Machine-learning estimates, not calculations

The gold–potassium complex (Au_Si–K_i) in Si was studied in surrogate HSE06, where its Eb for p-type limit, EF = Ev (positive if bound) equals 0.11 eV.